Surrogate-model predictions

ML-predicted r2SCAN+rVV10 gives CuPd(110) on HfN(110) (rock salt structure) (remark: this method has passed no lab check, and failed one on pairs that react) an interface separation energy of 3.7 J/m².
ML-predicted r2SCAN+rVV10 gives Pm-3m Sc3InN(111) on P63/mmc V2GaC(0001) a work of separation per unit area of 4 J/m².
ML-predicted r2SCAN+rVV10 predicts that the AgInSe$_{2}$(101)/Ba$_{2}$ZrO$_{4}$(110) interface has a work of separation per unit area of 1.1 J/m².
ML-predicted r2SCAN+rVV10 predicts that Fm-3m ScSe(100) on I41/amd Mo2N(001) has a work of separation per unit area of 1.7 J/m².
ML-predicted r2SCAN+rVV10 gives the RbTmO$_{2}$(10-14)/BaO$_{2}$H$_{2}$(001) interface a work of separation per unit area of 1 J/m².
ML-predicted r2SCAN+rVV10 predicts that the TiAl$_{3}$(112)/Fe(110) interface has a work of separation per unit area of 4.1 J/m².
ML-predicted r2SCAN+rVV10 predicts that the KNdTe$_{2}$(0001)/Mg$_{2}$Sn(111) interface has a work of separation per unit area of 0.5 J/m².
ML-predicted r2SCAN+rVV10 gives the Y$_{3}$Ge$_{5}$(011)/LaSF(001) interface (remark: this method failed a lab check: work of separation) a work of separation per unit area of 1 J/m².
ML-predicted r2SCAN+rVV10 gives the Cu(110)/AlNbO$_{4}$(110) interface (remark: this method failed a lab check: work of separation) a work of separation per unit area of 1.1 J/m².
ML-predicted r2SCAN+rVV10 predicts that the hexagonal Co(10-10)/MgPdF$_{6}$(01-12) interface (remark: this method failed a lab check: work of separation) has a work of separation per unit area of 1.8 J/m².
ML-predicted r2SCAN+rVV10 gives C2/m CoGe(100) on Fm-3m K2SiF6(111) (remark: this method failed a lab check: work of separation) a work of separation per unit area of 0.3 J/m².
ML-predicted r2SCAN+rVV10 gives the Mo(111)/RbYS$_{2}$(10-11) interface (remark: this method failed a lab check: work of separation) a work of separation per unit area of 1.1 J/m².
ML-predicted r2SCAN+rVV10 predicts that Fm-3m HfC(100) on Pm-3m Na3OCl(100) (remark: this method failed a lab check: work of separation) has a work of separation per unit area of 1.9 J/m².
ML-predicted r2SCAN+rVV10 gives the Ni$_{3}$C(01-12)/PtSi(101) interface a work of separation per unit area of 3.7 J/m².
ML-predicted r2SCAN+rVV10 predicts that the Cd(10-11)/TbHg(100) interface has a work of separation per unit area of 2.2 J/m².
ML-predicted r2SCAN+rVV10 gives Ag(001)/Si$_{2}$N$_{2}$O(010) (sinoite type) (remark: this method failed its lab check) an interface separation energy of 1.2 J/m².